Within ML-r²SCAN, ZnBO₂ in No. 166 is found to have a lattice contribution to the thermal conductivity at room temperature (directional average, single isotope per element, r2SCAN + BTE) of 7.7 W m-1 K-1.

NaScTl₂S₇ in No. 123 (T = 300 K) was studied in ML-r²SCAN, where its kL (no isotope scattering) equals 0.66 W m-1 K-1.

Within ML-r²SCAN, La₇CrNb₂₄O₇₂ in No. 1 (T = 300 K) is found to have a kL (no isotope scattering) of 2.56 W m-1 K-1.

Within ML-r²SCAN, Mg2SiO4 in Cmc21 (at 300 K) is found to have a kL (no isotope scattering) of 9.8 W m-1 K-1.

Within ML-r²SCAN, Pd₃As₂S₈ in No. 164 (T = 300 K) is found to have a kL (no isotope scattering) of 2.26 W m-1 K-1.

Within ML-r²SCAN, LiNbCoAl in F-43m (temperature: 300) is found to have a lattice contribution to the thermal conductivity at room temperature (directional average, single isotope per element, r2SCAN + BTE) of 31.6 W m-1 K-1.

MgGeTeO₆ in No. 163 (T = 300 K) was studied in ML-r²SCAN, where its kL (no isotope scattering) equals 12.5 W m-1 K-1.

Li₂InBSe₄ in No. 143 was studied in ML-r²SCAN, where its lattice contribution to the thermal conductivity at room temperature (directional average, single isotope per element, r2SCAN + BTE) equals 4.0 W m-1 K-1.

RbPmO₂ in No. 166 was studied in ML-r²SCAN, where its lattice contribution to the thermal conductivity at room temperature (directional average, single isotope per element, r2SCAN + BTE) equals 6.1 W m-1 K-1.

Pb₂O₃ in No. 10 (T = 300 K) was studied in ML-r²SCAN, where its kL (no isotope scattering) equals 2.15 W m-1 K-1.

Cs₂Cd₂Sn₂As₂P₅ in No. 198 was studied in ML-r²SCAN, where its lattice contribution to the thermal conductivity at room temperature (directional average, single isotope per element, r2SCAN + BTE) equals 0.58 W m-1 K-1.

Within ML-r²SCAN, ZnAlCrS₄ in No. 91 (T = 300 K) is found to have a kL (no isotope scattering) of 14.4 W m-1 K-1.

SrMgTiSiN4 in P-3m1 (at 300 K) was studied in ML-r²SCAN, where its kL (no isotope scattering) equals 8.9 W m-1 K-1.

Na₂Ti₄O₉ in No. 165 was studied in ML-r²SCAN, where its lattice contribution to the thermal conductivity at room temperature (directional average, single isotope per element, r2SCAN + BTE) equals 3.6 W m-1 K-1.

Within ML-r²SCAN, Ba₃GeIr₂O₉ in No. 2 (T = 300 K) is found to have a kL (no isotope scattering) of 2.61 W m-1 K-1.

KYHP₃O₁₀ in No. 2 (temperature: 300) was studied in ML-r²SCAN, where its lattice contribution to the thermal conductivity at room temperature (directional average, single isotope per element, r2SCAN + BTE) equals 1.28 W m-1 K-1.